Within ML-r2SCAN and r2SCAN+rVV10, SrTeSe2 [Pm] is found to have a vibrational part of the static dielectric constant of 16.1. Within ML-r²SCAN, Mg3Ti2O7 [I4/mmm] is found to have a vibrational part of the static dielectric constant of 117. Within ML-r2SCAN and HSE06, K8Sn3PdF24 [Cm] is found to have a vibrational part of the static dielectric constant of 3.80. Cs2(NO3)Br [P-42m] was studied in ML-r²SCAN, where its vibrational part of the static dielectric constant equals 3.28.